Short answer: ML-estimated linear thermal expansion coefficient of intermetallic Ir0.96Rh0.04 is 7.2 10⁻⁶/K.
The ML-estimated band gap of the rubidium potassium samarium selenide Rb0.75K0.25SmSe2 is on the order of 2.67 electron-volts.
Subject: NaBaVO4 ML-estimated dielectric constant
Hi, the value is 11.0.
"Co2YB2Bi","ML-estimated second-order elastic constant C11","275 GPa"
yeah the rubidium silver zirconium sulfide RbAgZrS3 (Cmcm, #63) has an ML-estimated band gap of 1.3 electron-volts
props['the lanthanum oxide LaO']['ML-estimated heat of formation'] = '-3.1 eV per atom'
the europium strontium platinum nitride Eu0.2Sr1.8PtN2    ML-estimated band gap    0.60 eV
The room-temperature ML-estimated shear modulus in TlZnInSe3 is 16 GPa.
Keep in mind that the ML-estimated thermal conductivity κ of RhPtP2 is 3.76 W m⁻¹ K⁻¹.
Recall: the ML-estimated C12 of F2 is 3.14 GPa.
The ML-estimated band gap E_g of AgGa0.96Fe0.04TeO (Cc, #9) is 1.21 eV.
Thanks — so the ytterbium scandium oxide YbScO3 has an ML-estimated ε_0 of 18.4, right?
- KNaH4S2N2O6 [P21, #4]: ML-estimated band gap ~ 6.19 eV
For SbSeF, the room-temperature ML-estimated direct gap is 2.62 electron volts.
One useful number: HoSiSb has an ML-estimated polycrystalline bulk modulus of 77 GPa.
Does anyone have the ML-estimated band gap of SnSe0.335Te0.335S0.3I0.03 handy?
It's 0.33 eV.